Machine-learning estimates, not calculations

1. monoclinic ZrO2 (space group P21/c), Na on Zr's site next to interstitial F: estimated HSE06 binding energy Eb (neutral pair from neutral constituents, positive means attraction) 1.48 eV
2. alpha-Al2O3 (space group R-3c), C–Be defect pair (CO–BeAl): estimated HSE06 binding energy Eb ((Be(Al)-C(O))[2+] formed from Be(Al)[1-] + C(O)[3+], positive means attraction) 2.81 eV
3. wurtzite GaN (space group P63mc), Zn–Y defect pair (ZnGa–YGa): surrogate HSE06 binding energy Eb ((Y(Ga)-Zn(Ga))[0] formed from Y(Ga)[0] + Zn(Ga)[0], positive means attraction) 0.12 eV
4. quartz-type GeO2, Li–Cl defect pair (Li(i)–Cl(O)): ML-estimated HSE06 binding energy Eb ((Cl(O)-Li(i))[0] formed from Cl(O)[1+] + Li(i)[1-], positive means attraction) 1.7 eV
5. zinc-blende SiGe (space group F-43m), interstitial Mn next to interstitial Na, an ordered alloy: surrogate HSE06 binding energy Eb (n-type limit, EF = Ec, positive means attraction) 0.3 eV
6. diamond cubic Si (space group Fd-3m), Pd on Si's site next to interstitial F: ML-HSE06 binding energy Eb ((Pd(Si)-F(i))[1-] formed from Pd(Si)[0] + F(i)[1-], positive means attraction) 0.94 eV
7. m-HfO2, Fe–Ti defect pair (Fe(i)–Ti(Hf)): surrogate HSE06 binding energy Eb ((Ti(Hf)-Fe(i))[2+] formed from Ti(Hf)[0] + Fe(i)[2+], positive means attraction) 0.54 eV
8. β-Si3N4, Si–Ga defect pair (Si(i)–Ga(N)): surrogate HSE06 binding energy Eb (neutral pair from neutral constituents, positive means attraction) 3.06 eV